Estimates, from a fitted model

For each compound: ML-estimated band gap [eV]; ML-estimated thermal conductivity k [W m⁻¹ K⁻¹]; ML-estimated bulk modulus B [GPa]; ML-estimated melting point [K]
Sn0.97Mn0.03O2, 3.71, 65, 210, 2089
K2CdSiSe4, 2.87, 0.8, 23, 1070
MnRu2O6, 0.39, 11, 240, 1623
Cr3Se2NO11, 2.80, 2.6, 62, 1103
HfCd2O4, 3.41, 3.2, 160, 1897
Ti0.15Al0.85N, 4.88, 10, 190, 2404
Hg(ScSe2)2, 1.01, 1.3, 69, 1516
hexagonal Sr0.83Zn0.17S (P63mc), 3.57, 1.8, 56, 1807
Ba2Sb0.97As1.03S5, 1.95, 0.71, 30, 1119
As4Ge3, 0.82, 5.1, 47, 878
SrCaGeSe4, 2.38, 1.0, 35, 1284
SGeIr, 1.26, 15, 170, 1620
TlIn5S6, 1.77, 1.1, 38, 1041
rhombohedral KSm0.95Tb0.05S2 (R-3m), 3.58, 2.6, 45, 1851
Na7.68K0.32TiAs4, 0.86, 1.3, 27, 1022
Eu3Al2P4, 0.86, 2.7, 59, 1803
SrFeSeF, 1.71, 2.5, 62, 1487
RbYTe2O5.97S0.03, 3.68, 1.2, 34, 1196
CNiAsN, 1.31, 13, 67, 990
TiMn2P2O9 (P-1), 2.56, 2.1, 90, 1355
Ba2Te4Ge, 1.07, 0.70, 23, 1284
monoclinic SrTa2As2O11 (Cm), 3.81, 2.4, 65, 1605
KV2Cl3O13, 2.83, 1.4, 19, 495
Sn0.34Ca0.66Se, 1.81, 1.2, 48, 1472